Surrogate-model predictions

[ML-estimated r2SCAN+rVV10] hexagonal ZrNi₃(0001) on orthorhombic MoP₂(111): work of separation = 3.4 J/m2
[ML-estimated r2SCAN+rVV10] Pnma Co2Si(101) on P63/mmc WS2(0001) (remark: this method failed a lab check: work of separation): work of separation = 1.4 J/m2
[ML-estimated r2SCAN+rVV10] tetragonal Si₃Ge(110) [diamond structure (100)] on orthorhombic Sr₂Ta₂O₇(010): work of separation = 0.6 J/m2
[ML-estimated r2SCAN+rVV10] orthorhombic K₂Se₃(010) on scheelite CaWO₄(001): work of separation = 0.5 J/m2
[ML-estimated r2SCAN+rVV10] tetragonal Hf₂Ge(112) on orthorhombic Pd₃B(010): work of separation = 4.4 J/m2
[ML-estimated r2SCAN+rVV10] orthorhombic SrNbO₃(100) on orthorhombic BiInO₃(100) (remark: this method failed a lab check: work of separation): work of separation = 3 J/m2
[ML-estimated r2SCAN+rVV10] rock-salt InTe(100) on α-Th(100): work of separation = 2.1 J/m2
[ML-estimated r2SCAN+rVV10] Pnma Pd3B(110) on Fm-3m KBr(110) (remark: this method failed a lab check: work of separation): work of separation = 0.6 J/m2
[ML-estimated r2SCAN+rVV10] Td-TaIrTe₄(001) on cubic ZnS(111)B (remark: this method failed a lab check: work of separation): work of separation = 0.5 J/m2
[ML-estimated r2SCAN+rVV10] hexagonal VP(10-10) on tetragonal SrGa₄(112): work of separation = 1.6 J/m2
[ML-estimated r2SCAN+rVV10] P63/mmc Ti(0001) on Pm-3m VTc(111): work of separation = 5.3 J/m2
[ML-estimated r2SCAN+rVV10] cubic RbAu(110) on cubic SnTe(110): work of separation = 0.6 J/m2
[ML-estimated r2SCAN+rVV10] Pm-3m TiRu(100) on Fd-3m LaRu2(110): work of separation = 4.7 J/m2
[ML-estimated r2SCAN+rVV10] Pm-3m TlBr(110) on I-42d SiO2(110): work of separation = 1 J/m2
[ML-estimated r2SCAN+rVV10] cubic LaCd(111) on cubic SrTl(100): work of separation = 1.8 J/m2
[ML-estimated r2SCAN+rVV10] cubic NdSe(100) on tetragonal Sn(101): work of separation = 1.2 J/m2
[ML-estimated r2SCAN+rVV10] I-4 Cu2ZnGeTe4(100) on Fm-3m NaBr(100): work of separation = 0.2 J/m2
[ML-estimated r2SCAN+rVV10] CsCl-type SmRh(111) on cubic Li₂Se(110) (remark: this method failed a lab check: work of separation): work of separation = 1.2 J/m2
[ML-estimated r2SCAN+rVV10] L12 NbIr₃(110) on bcc Mo(111): work of separation = 6 J/m2
[ML-estimated r2SCAN+rVV10] hcp Os(0001) on rhombohedral AlF₃(11-20) (remark: this method failed a lab check: work of separation): work of separation = 0.5 J/m2
[ML-estimated r2SCAN+rVV10] L10 NbIr(101) on orthorhombic AuSn₄(001): work of separation = 2.7 J/m2
[ML-estimated r2SCAN+rVV10] Pm-3m ScPt(111) on Pm-3m SrHg(100): work of separation = 2.2 J/m2
[ML-estimated r2SCAN+rVV10] rhombohedral PtTe(0001) on cubic Fe₄N(111): work of separation = 2 J/m2
[ML-estimated r2SCAN+rVV10] TiSi2-type RuAl₂(001) on orthorhombic SrCaSi(001): work of separation = 1.9 J/m2
[ML-estimated r2SCAN+rVV10] rhombohedral Ti₂O₃(11-20) on hcp Tl(0001): work of separation = 0.5 J/m2
[ML-estimated r2SCAN+rVV10] P-3m1 ZrTe2(0001) on Fd-3m YIr2(111): work of separation = 1.8 J/m2
[ML-estimated r2SCAN+rVV10] tetragonal TiAl₃(101) on body-centered tetragonal In(101): work of separation = 2.1 J/m2
[ML-estimated r2SCAN+rVV10] NaCl-type NdS(100) on tetragonal Fe₂B(101): work of separation = 1.9 J/m2
[ML-estimated r2SCAN+rVV10] hexagonal TlInS₂(10-12) on NaCl-type LiH(100): work of separation = 0.4 J/m2
[ML-estimated r2SCAN+rVV10] γ′-Cu₃Al(100) on TiSi2-type RuAl₂(001) (remark: this method failed a lab check: work of separation): work of separation = 3.6 J/m2
[ML-estimated r2SCAN+rVV10] orthorhombic RuSb₂(101) on trirutile MgTa₂O₆(100): work of separation = 0.6 J/m2
[ML-estimated r2SCAN+rVV10] cubic ZrIr₃(100) on cubic CoSi(100): work of separation = 4.7 J/m2